Neural-network predictions for materials that may not exist (not calculations).

YCu2 on Ge(001)
functional: ML-r2SCAN
areal energy density of the interface: -0.8 J m⁻²

TaNi3/GaAs(001) contact
functional: ML-r2SCAN
areal energy density of the interface: 1.1 J m⁻²

IrGa/CdS(000-1) contact
functional: ML-r2SCAN
areal energy density of the interface: 0.7 J m⁻²

BaGe/InGaP2(001) contact
functional: ML-r2SCAN
areal energy density of the interface: -0.4 J m⁻²

Ti2Pd3 on c-BN(110)
functional: ML-r2SCAN
areal energy density of the interface: 2.9 J m⁻²

HfOs/Ge(001) contact
functional: ML-r2SCAN
areal energy density of the interface: 1.1 J m⁻²

NbIr3 on 3C-SiC(001)
functional: ML-r2SCAN
areal energy density of the interface: 1.9 J m⁻²

ZrC/InAlAs2(110) contact
functional: ML-r2SCAN
areal energy density of the interface: 0.6 J m⁻²